Machine-learning estimates, not calculations

compound & space group & case & method & result \\
\hline
cubic diamond (C) & - & complex formed by the nickel interstitial and the vanadium interstitial & ML-predicted HSE06 & E_b (positive = bound) for E_F at the VBM -1.03 eV \\
m-HfO2 & - & complex formed by niobium at the hafnium position and the lithium interstitial & ML-estimated HSE06 & E_b (positive = bound) for (Nb_Hf–Li_i)′′ from Nb_Hf′ + Li_i′ 0.12 eV \\
alpha-Al2O3 & R-3c & complex formed by iron at the aluminum position and the nickel interstitial & ML-estimated HSE06 & E_b (positive = bound) for (Fe_Al–Ni_i)′ from Fe_Al′ + Ni_i^× 0.87 eV \\
zircon-type HfSiO4 & - & complex formed by gallium at the hafnium position and yttrium at the hafnium position & surrogate HSE06 & E_b (positive = bound) for neutral defects 0.7 eV \\
beta-Si3N4 & - & complex formed by the lithium interstitial and the manganese interstitial & ML-predicted HSE06 & E_b (positive = bound) for (Li_i–Mn_i)^•• from Li_i^• + Mn_i^• -0.3 eV \\
cubic GaAs & - & complex formed by fluorine at the arsenic position and yttrium at the gallium position & surrogate HSE06 & E_b (positive = bound) for (F_As–Y_Ga)^× from F_As^× + Y_Ga^× 1.17 eV \\
monoclinic ZrO2 & - & complex formed by barium at the zirconium position and titanium at the zirconium position & ML-estimated HSE06 & E_b (positive = bound) for (Ba_Zr–Ti_Zr)′′ from Ba_Zr′′ + Ti_Zr^× 0.68 eV \\
wurtzite GaN & P6_3mc & complex formed by indium at the gallium position and strontium at the gallium position & surrogate HSE06 & E_b (positive = bound) for (In_Ga–Sr_Ga)′ from In_Ga^× + Sr_Ga′ -0.07 eV \\